Surrogate-model predictions

## SiC, Ru on Si moving with a neighbouring V_Si in charge state -1, 4H
surrogate r2SCAN results
migration enthalpy: 3.57 eV

## HfO2 (space group Pca21), Mn migration by the interstitial mechanism, polar orthorhombic, charge +2
ML-predicted r2SCAN results
rate-limiting migration barrier: 2.74 eV

## GeO2 (space group P3121), I on the O site paired with a O vacancy in the +3 charge state, α-quartz
estimated r2SCAN results
migration enthalpy: 2.91 eV

## zinc-blende CdTe, C(i) in the -1 charge state
ML-r2SCAN results
migration barrier: 0.67 eV